Output of a DFT surrogate for possibly hypothetical materials

Calculations on C21H21OP (R3) with ML-r²SCAN shifted to the HSE06 gap yield an estimated onset above band gap of 0.038 eV.
Calculations on In4RaS7 (Pmmn) with ML-r²SCAN+rVV10 shifted to the HSE06 gap yield an estimated onset above band gap of 0.171 eV.
With ML-r²SCAN shifted to the HSE06 gap, we obtain for MnMgAs2O7 (Imma) an estimated onset above band gap of 1.229 eV.
Calculations on KCoC4O4 (P21/c) with ML-r²SCAN shifted to the HSE06 gap yield an estimated onset above band gap of 0.000 eV.